Compound  Method  Remark  Electron Schottky barrier [eV]
monolayer MoSSe (S side down) on In(001)  ML-r2SCAN+rVV10 with HSE06 band edges  this method failed a lab check  0.26
monolayer GaTe on Fe(110)  ML-r2SCAN+rVV10 with HSE06 band edges  this method failed a lab check  0.63
monolayer PbI2 contacted by Ir(100)  ML-r2SCAN+rVV10 with HSE06 band edges  this method failed a lab check  1.03
monolayer WS2 contacted by Ni(111)  ML-r2SCAN+rVV10 with HSE06 band edges  this method failed a lab check  0.82
monolayer WSe2 contacted by Zn(0001)  ML-r2SCAN+rVV10 with HSE06 band edges  this method failed a lab check  0.72
monolayer MoSSe (Se side down) contacted by Ta2Se  ML-r2SCAN+rVV10 with HSE06 band edges  this method failed a lab check  0.41
monolayer SnSe2 on Sb(01-12)  ML-r2SCAN+rVV10 with HSE06 band edges  this method failed a lab check  0.13
monolayer WSe2 contacted by AuIn2(111)  ML-r2SCAN+rVV10 with HSE06 band edges  this method failed a lab check  0.74
monolayer Bi2Te3 contacted by Fe(110)  ML-r2SCAN+rVV10 with HSE06 band edges  this method failed a lab check  -0.71
monolayer SnSe contacted by IrO2(110)  ML-r2SCAN+rVV10 with HSE06 band edges  this method failed a lab check  0.90
monolayer ZrS2 contacted by Ni(100)  ML-r2SCAN+rVV10 with HSE06 band edges  this method failed a lab check  0.54
monolayer PtS2 on Cd(10-10)  ML-r2SCAN+rVV10 with HSE06 band edges  this method failed a lab check  0.72